Estimated by a model fitted to DFT

surrogate HSE06 predicts that substitutional sulfur on the oxygen sublattice next to a fluorine atom at an interstitial site in bixbyite In2O3 has a binding energy (positive if they attract) (S_O(0) + F_i(-1) → S_O–F_i(-1)) of 0.26 eV.

ML-predicted HSE06 gives Sr on the Ga sublattice and Te substituting for As on neighbouring sites in CuAu-I ordered InGaAs2 (an ordered alloy) a binding energy, neutral complex from neutral partners of 0.98 eV.

surrogate HSE06 gives Ca substituting for Zr as a nearest neighbour of substitutional Te on the O site in monoclinic ZrO2 in P21/c a binding energy (positive if they attract) (Fermi level at the conduction band's bottom) of 0.44 eV.

ML-predicted HSE06 predicts that the first-neighbour pair formed by the Cu_Si substitutional defect and the C-on-Si substitution in diamond cubic Si has a pair binding energy at total charge -2 of 0.56 eV.

ML-estimated HSE06 gives a single Li atom replacing Ga with the C interstitial as its nearest neighbour in wurtzite GaN a binding energy at E_F = mid-gap of 3.16 eV.

estimated HSE06 gives Te on O's site next to Zr on Hf's site in monoclinic HfO2 (remark: shallow levels aren't counted) a +6/+4 ionization level above the VBM of 0.89 eV.

ML-estimated r2SCAN gives Cl_int, q = +3 in SiC (4H) a migration energy of 2 eV.

ML-estimated HSE06 predicts that an O_Ga substitution paired with a V_O vacancy in β-Ga2O3 has a binding energy (positive if they attract) (O_Ga(+1) + v_O(+2) → O_Ga–v_O(+3)) of 0.71 eV.